Estimates, from a fitted model

# ML-estimated static permittivity; ML-estimated heat conductivity [W/m·K]; ML-estimated forbidden gap [eV]; ML-estimated Debye temperature θ_D [K]
ZrSO$_{4}$: 12 4.15 5.25 397
CuNiO$_{2}$: 11 10.9 1.72 439
V$_{4}$Ag$_{2}$S$_{11}$: 18 1.77 0.64 273
K0.04Li3.08PO4: 6.0 3.51 8.08 653
ErPSZn: 15 3.17 1.90 322
RbY(MoO$_{4}$)$_{2}$: 9 2.61 3.79 288
Ba$_{2}$NbCl$_{3}$O$_{15}$: 9 1.23 4.62 269
Na$_{12}$Te$_{5}$O$_{20}$: 8 2.81 3.52 393